crystal  space group  case  method  remark  result
P6/mmm CoSn(0001) on P-6m2 BSe(0001)  -  -  ML-r²SCAN+rVV10 with HSE06 band edges  this method failed a lab check  n-type Schottky barrier 1.20 eV
tetragonal CoV2O4(110)  I4_1/a  from the bulk band edges  ML-r²SCAN+U  -  VBM depth below vacuum 4.43 eV